Estimates for ideal, clean interfaces

crystal	theory	remark	work of separation W$_{sep}$ [J/m^2]
I4/mmm Na2HgO2(110) on F-43m CuI(110)	ML-estimated r2SCAN+rVV10	-	0.33
Fm-3m SrO(100) on P-3m1 MgCl2(0001)	ML-estimated r2SCAN+rVV10	-	0.24
hexagonal MnAs(10$\bar{1}$0)/cubic V$_{3}$Sb(100) interface	ML-estimated r2SCAN+rVV10	-	2.73
fcc Pt(111)/cubic CdSe(111)A interface	ML-estimated r2SCAN+rVV10	this method failed a lab check: work of separation	1.89
tetragonal TaO$_{2}$(100)/rhombohedral NiS(02$\bar{2}$1) interface	ML-estimated r2SCAN+rVV10	-	1.12
A15 Cr$_{3}$Si(100)/tetragonal CrO$_{2}$(100) interface	ML-estimated r2SCAN+rVV10	-	2.93
tetragonal Ta$_{2}$Si(101)/emplectite BiCuS$_{2}$(001) interface	ML-estimated r2SCAN+rVV10	this method failed a lab check: work of separation	2.59
stannite Ag$_{2}$ZnSnS$_{4}$(001)/orthorhombic Sb$_{2}$S$_{3}$(100) interface	ML-estimated r2SCAN+rVV10	-	0.41
cubic BaS(100)/cubic CsHgF$_{3}$(100) interface	ML-estimated r2SCAN+rVV10	-	1.81
Fm-3m PaAs(100) on P-3m1 CaMg2Bi2(0001)	ML-estimated r2SCAN+rVV10	this method failed a lab check: work of separation	1.08
hexagonal NiSb(0001)/InSe(0001) (P6$_{3}$/mmc) interface	ML-estimated r2SCAN+rVV10	this method failed a lab check: work of separation	1.56
Pm-3m ThTe(110) on Pmmn CuTe(001)	ML-estimated r2SCAN+rVV10	-	1.09